Neural-network predictions for known or invented materials (not first-principles results):

glassy AlSiYOxNy (Al:Si:Y = 48:48:4, O:N = 80:20) / ML-HSE06 (remark: a learned potential made the glass) / predicted bandgap with tail states 4.61 eV
glassy SiSrTaOxNy (Si:Sr:Ta = 72:22:6, O:N = 89:11) / ML-HSE06 (remark: a learned potential made the glass) / predicted bandgap with tail states 4.55 eV
glassy As26Ca14Se30Te30 / ML-r2SCAN+D3 (remark: a learned potential made the glass) / predicted electronic gap not counting tail states 1.43 eV
glassy As11Ge15Sb20Se54 / ML-HSE06 (remark: a learned potential made the glass) / predicted electronic gap not counting tail states 1.96 eV